Machine-learning estimates, not calculations

{"formula": "diamond cubic Si", "sg": "Fd-3m", "case": "B on Si's site next to interstitial Be", "xc": "surrogate HSE06", "remark": "shallow levels aren't counted", "(0/1-) defect level above the top of the valence band [eV]": 0.96}
{"formula": "monoclinic HfO2", "sg": "P21/c", "case": "B on Hf's site next to W on Hf's site", "xc": "ML-predicted HSE06", "remark": "shallow levels aren't counted", "(0/1-) defect level above the top of the valence band [eV]": 3.89}
{"formula": "cubic scandium sesquioxide", "sg": "Ia3̄, #206", "case": "pair made of a substitutional As impurity at the O site and a substitutional Y impurity at the Sc site (As_O–Y_Sc)", "xc": "ML-estimated HSE06", "remark": "shallow levels aren't counted", "(1-/3-) defect level above the top of the valence band [eV]": 5.66}
{"formula": "3C-carborundum", "sg": "F4̄3m, #216", "case": "pair made of a substitutional N impurity at the Si site and interstitial Na (N_Si–Naᵢ)", "xc": "surrogate HSE06", "remark": "shallow levels aren't counted", "(1+/0) defect level above the top of the valence band [eV]": 1.87}
{"formula": "wurtzite aluminium nitride", "case": "pair made of a substitutional Nb impurity at the Al site and a substitutional Ta impurity at the Al site (Nb_Al–Ta_Al)", "xc": "surrogate HSE06", "remark": "shallow levels aren't counted", "(4+/3+) defect level above the top of the valence band [eV]": 1.92}
{"formula": "2H-moly disulfide", "sg": "P6₃/mmc, #194", "case": "pair made of a substitutional Mg impurity at the Mo site and a substitutional Sn impurity at the Mo site (Mg_Mo–Sn_Mo)", "xc": "ML-predicted HSE06", "remark": "shallow levels aren't counted", "(2-/3-) defect level above the top of the valence band [eV]": 1.35}
{"formula": "HfZrO4", "sg": "Pc", "case": "Sb on Hf's site next to Sr on Zr's site, an ordered alloy", "xc": "estimated HSE06", "remark": "shallow levels aren't counted", "(1-/3-) defect level above the top of the valence band [eV]": 4.21}
{"formula": "bixbyite In2O3", "sg": "Ia-3", "case": "Hf on In's site next to interstitial Fe", "xc": "ML-estimated HSE06", "remark": "shallow levels aren't counted", "(2+/1+) defect level above the top of the valence band [eV]": 2.14}
{"formula": "monoclinic zirconium(IV) oxide", "case": "pair made of a substitutional P impurity at the Zr site and interstitial F (P_Zr–Fᵢ)", "xc": "ML-HSE06", "remark": "shallow levels aren't counted", "(2-/4-) defect level above the top of the valence band [eV]": 5.11}
{"formula": "rutile titanium(IV) oxide", "sg": "P4₂/mnm, #136", "case": "pair made of a substitutional Te impurity at the O site and interstitial Be (Te_O–Beᵢ)", "xc": "surrogate HSE06", "remark": "shallow levels aren't counted", "(8+/6+) defect level above the top of the valence band [eV]": 0.69}
{"formula": "diamond (carbon)", "case": "pair made of Ag on a lattice site and the C self-interstitial (Ag_C–Cᵢ)", "xc": "surrogate HSE06", "remark": "shallow levels aren't counted", "(0/1-) defect level above the top of the valence band [eV]": 2.6}
{"formula": "cubic indium monophosphide", "sg": "F4̄3m, #216", "case": "pair made of a substitutional Ga impurity at the P site and a substitutional N impurity at the P site (Ga_P–N_P)", "xc": "ML-HSE06", "remark": "shallow levels aren't counted", "(1-/2-) defect level above the top of the valence band [eV]": 1.14}
{"formula": "β-gallium sesquioxide", "case": "pair made of a substitutional As impurity at the O site and a substitutional C impurity at the O site (As_O–C_O)", "xc": "estimated HSE06", "remark": "shallow levels aren't counted", "(1+/1-) defect level above the top of the valence band [eV]": 2.82}
{"formula": "rutile GeO2", "sg": "P42/mnm", "case": "Mg on Ge's site next to Si on Ge's site", "xc": "ML-predicted HSE06", "remark": "shallow levels aren't counted", "(1-/2-) defect level above the top of the valence band [eV]": 1.3}
{"formula": "tetragonal tin(II) oxide", "case": "pair made of a substitutional Ag impurity at the Sn site and interstitial F (Ag_Sn–Fᵢ)", "xc": "ML-estimated HSE06", "remark": "shallow levels aren't counted", "(0/1-) defect level above the top of the valence band [eV]": 0.32}
{"formula": "zinc-blende cadmium(II) telluride", "sg": "F4̄3m, #216", "case": "pair made of a substitutional Br impurity at the Te site and interstitial N (Br_Te–Nᵢ)", "xc": "ML-estimated HSE06", "remark": "shallow levels aren't counted", "(2+/1+) defect level above the top of the valence band [eV]": 0.09}
{"formula": "InGaZnO4", "sg": "P2/m", "case": "Na on In's site next to W on In's site, an ordered alloy", "xc": "ML-predicted HSE06", "remark": "shallow levels aren't counted", "(1+/0) defect level above the top of the valence band [eV]": 2.73}
{"formula": "B1 magnesium monoxide", "case": "pair made of a substitutional I impurity at the O site and interstitial N (I_O–Nᵢ)", "xc": "surrogate HSE06", "remark": "shallow levels aren't counted", "(2+/1+) defect level above the top of the valence band [eV]": 2.19}
{"formula": "wurtzite gallium mononitride", "case": "pair made of a substitutional Mg impurity at the Ga site and interstitial O (Mg_Ga–Oᵢ)", "xc": "ML-estimated HSE06", "remark": "shallow levels aren't counted", "(1-/3-) defect level above the top of the valence band [eV]": 3.13}
{"formula": "tetragonal rutile tin(IV) oxide", "case": "pair made of a substitutional Ca impurity at the Sn site and interstitial F (Ca_Sn–Fᵢ)", "xc": "estimated HSE06", "remark": "shallow levels aren't counted", "(1-/2-) defect level above the top of the valence band [eV]": 1.48}
{"formula": "wurtzite ZnO", "sg": "P63mc", "case": "Cu on Zn's site next to P on Zn's site", "xc": "ML-HSE06", "remark": "shallow levels aren't counted", "(2+/1+) defect level above the top of the valence band [eV]": 1.89}
{"formula": "α-aluminum(III) oxide", "case": "pair made of a substitutional C impurity at the Al site and interstitial Cr (C_Al–Crᵢ)", "xc": "ML-predicted HSE06", "remark": "shallow levels aren't counted", "(3+/2+) defect level above the top of the valence band [eV]": 3.05}
{"formula": "alpha-quartz silicon(IV) oxide", "sg": "P3₂21, #154", "case": "pair made of a substitutional Li impurity at the Si site and a substitutional Te impurity at the O site (Li_Si–Te_O)", "xc": "surrogate HSE06", "remark": "shallow levels aren't counted", "(1-/3-) defect level above the top of the valence band [eV]": 5.77}
{"formula": "sphalerite zinc monoselenide", "case": "pair made of a substitutional F impurity at the Se site and the Se vacancy (F_Se–V_Se)", "xc": "ML-predicted HSE06", "remark": "shallow levels aren't counted", "(1+/1-) defect level above the top of the valence band [eV]": 2.09}
{"formula": "hexagonal lanthanum sesquioxide", "case": "pair made of a substitutional C impurity at the La site and interstitial C (C_La–Cᵢ)", "xc": "ML-predicted HSE06", "remark": "shallow levels aren't counted", "(5+/3+) defect level above the top of the valence band [eV]": 2.27}
{"formula": "β-trisilicon tetranitride", "case": "pair made of the Si vacancy and interstitial Fe (V_Si–Feᵢ)", "xc": "ML-predicted HSE06", "remark": "shallow levels aren't counted", "(2-/3-) defect level above the top of the valence band [eV]": 3.92}
{"formula": "cubic yttrium sesquioxide", "sg": "Ia3̄, #206", "case": "pair made of a substitutional Ge impurity at the Y site and a substitutional Sb impurity at the Y site (Ge_Y–Sb_Y)", "xc": "surrogate HSE06", "remark": "shallow levels aren't counted", "(1+/1-) defect level above the top of the valence band [eV]": 3.64}
{"formula": "sinoite (disilicon dinitride oxide)", "case": "pair made of a substitutional C impurity at the O site and interstitial Li (C_O–Liᵢ)", "xc": "estimated HSE06", "remark": "shallow levels aren't counted", "(1+/0) defect level above the top of the valence band [eV]": 1.77}